Estimates for ideal, clean interfaces

## AlB2-type ThNi$_{2}$(10-10)/trigonal AgScSe$_{2}$(10-14) interface
surrogate r2SCAN+rVV10 results
remark: this method failed a lab check: work of separation
work of separation (WoS): 2.25 J/m²

## hexagonal NbN(10-10)/tetragonal TiSb$_{2}$(101) interface
surrogate r2SCAN+rVV10 results
work of separation (WoS): 1.33 J/m²

## orthorhombic SrRuO$_{3}$(100)/orthorhombic BaSiN$_{2}$(010) interface
surrogate r2SCAN+rVV10 results
remark: this method failed a lab check: work of separation
work of separation (WoS): 1.02 J/m²

## P63/mmc Tc(0001) on I4/mmm NbGa3(101)
surrogate r2SCAN+rVV10 results
work of separation (WoS): 3.99 J/m²